Surrogate-model predictions for real and hypothetical materials (not simulated directly)

La3NiGaS7 [P6_3, no. 173], antisite Ni on the S sublattice (Ni_S)
functional: ML-DFT-HSE06
remark: further charges may be stable
transition level above valence band (0/-1): 1.94 eV

ZnBeGe2N4 [I-4], Li on Zn's site
functional: ML-r2SCAN with HSE06 band edges
remark: further charges may be stable
transition level above valence band (0/-1): 0.57 eV

BaCa2SrSi2O8 [C2/m, no. 12], missing Si atom (v_Si)
functional: ML-DFT-HSE06
remark: further charges may be stable
transition level above valence band (0/-1): 2.71 eV

PtO2 [P2_1/c, no. 14], Tm dopant on a Pt site (Tm_Pt)
functional: ML-r2SCAN with HSE06 band edges
remark: further charges may be stable; 4f levels left out
transition level above valence band (0/-1): 0.15 eV

BeCd3Se4 [Pmn21], Li on Cd's site
functional: ML-r2SCAN+rVV10 with HSE06 band edges
remark: further charges may be stable
transition level above valence band (0/-1): 0.17 eV

SrZnPF [P4/nmm], O on F's site
functional: ML-r2SCAN with HSE06 band edges
remark: further charges may be stable
transition level above valence band (0/-1): 0.03 eV

RbPuP2S7 [P3], S vacancy
functional: ML-DFT-HSE06
remark: further charges may be stable
transition level above valence band (0/-1): 2.21 eV

ZrO2 [Pnma, no. 62], N dopant on an O site (N_O)
functional: ML-r2SCAN with HSE06 band edges
remark: further charges may be stable
transition level above valence band (0/-1): 1.92 eV

BeZnSi2P4 [I-4, no. 82], Li dopant on a Zn site (Li_Zn)
functional: ML-DFT-HSE06
remark: further charges may be stable
transition level above valence band (0/-1): 0.05 eV

SrMg3SiN4 [I4_1/a, no. 88], Cr dopant on a Mg site (Cr_Mg)
functional: ML-r2SCAN with HSE06 band edges
remark: further charges may be stable
transition level above valence band (0/-1): 3.26 eV

BaSr2O3 [P-3m1, no. 164], Mg dopant on a Sr site (Mg_Sr)
functional: ML-r2SCAN with HSE06 band edges
remark: further charges may be stable
transition level above valence band (0/-1): 4.32 eV

SnGeO4 [F-43m, no. 216], Al dopant on a Ge site (Al_Ge)
functional: ML-DFT-HSE06
remark: further charges may be stable
transition level above valence band (0/-1): 1.27 eV

ICl2 [P1, no. 1], Se dopant on a Cl site (Se_Cl)
functional: ML-DFT-HSE06
remark: further charges may be stable
transition level above valence band (0/-1): 1.32 eV

HfTiCo2Bi2 [P-1, no. 2], missing Hf atom (v_Hf)
functional: ML-DD-RSH-CAM
remark: further charges may be stable
transition level above valence band (0/-1): 0.39 eV

Cs2S2 [P-62m, no. 189], N dopant on a S site (N_S)
functional: ML-r2SCAN+rVV10 with HSE06 band edges
remark: further charges may be stable
transition level above valence band (0/-1): 2.37 eV

BaTeS3 [Pnma, no. 62], F dopant on a S site (F_S)
functional: ML-r2SCAN+rVV10 with HSE06 band edges
remark: further charges may be stable
transition level above valence band (0/-1): 1.48 eV

InB3P4 [I-42m, no. 121], antisite P on the B sublattice (P_B)
functional: ML-DD-RSH-CAM
remark: further charges may be stable
transition level above valence band (0/-1): 1.60 eV

RbSbBrF3 [P-1, no. 2], C dopant on a Sb site (C_Sb)
functional: ML-r2SCAN with HSE06 band edges
remark: further charges may be stable
transition level above valence band (0/-1): 2.02 eV

ZrSi2O6 [C2/c, no. 15], Hf dopant on a Zr site (Hf_Zr)
functional: ML-DFT-HSE06
remark: further charges may be stable
transition level above valence band (0/-1): 6.39 eV

Ag2In2TeS3 [C2], Te on In's site
functional: ML-r2SCAN with HSE06 band edges
remark: further charges may be stable
transition level above valence band (0/-1): 1.02 eV

La2O2(SeO4) [C2/c], C on O's site
functional: ML-DD-RSH-CAM
remark: further charges may be stable
transition level above valence band (0/-1): 4.70 eV

Zr2MoO4(PO4)2 [Pbcn, no. 60], antisite Mo on the Zr sublattice (Mo_Zr)
functional: ML-r2SCAN with HSE06 band edges
remark: further charges may be stable
transition level above valence band (0/-1): 3.95 eV

Li5AgAs2 [I-42d], Sr on Ag's site
functional: ML-DFT-HSE06
remark: further charges may be stable
transition level above valence band (0/-1): 1.30 eV

SnS2 [R-3m, no. 166], P dopant on a S site (P_S)
functional: ML-r2SCAN+rVV10 with HSE06 band edges
remark: further charges may be stable
transition level above valence band (0/-1): 1.26 eV

MgSiN2 [Pbca, no. 61], C dopant on a N site (C_N)
functional: ML-DFT-HSE06
remark: further charges may be stable
transition level above valence band (0/-1): 1.96 eV

Ba2LaSbO6 [R-3, no. 148], K dopant on a Ba site (K_Ba)
functional: ML-r2SCAN with HSE06 band edges
remark: further charges may be stable
transition level above valence band (0/-1): 0.87 eV

Cu2ZnHfTe4 [I-4, no. 82], antisite Cu on the Te sublattice (Cu_Te)
functional: ML-DFT-HSE06
remark: further charges may be stable
transition level above valence band (0/-1): 1.08 eV

Na4LiThMo4O17 [C2/c, no. 15], missing Na atom (v_Na)
functional: ML-r2SCAN with HSE06 band edges
remark: further charges may be stable
transition level above valence band (0/-1): 1.30 eV

YScSe3 [C2/m, no. 12], Co dopant on a Sc site (Co_Sc)
functional: ML-r2SCAN+rVV10 with HSE06 band edges
remark: further charges may be stable
transition level above valence band (0/-1): 0.51 eV

AgFe3S5 [P21], S on Fe's site
functional: ML-DFT-HSE06
remark: further charges may be stable
transition level above valence band (0/-1): 1.01 eV

BaZnF4 [Cmc2_1, no. 36], K dopant on a Ba site (K_Ba)
functional: ML-DD-RSH-CAM
remark: further charges may be stable
transition level above valence band (0/-1): 2.80 eV

NaSmSe2 [R-3m, no. 166], Zr dopant on a Sm site (Zr_Sm)
functional: ML-r2SCAN+rVV10 with HSE06 band edges
remark: further charges may be stable; 4f levels left out
transition level above valence band (0/-1): 2.55 eV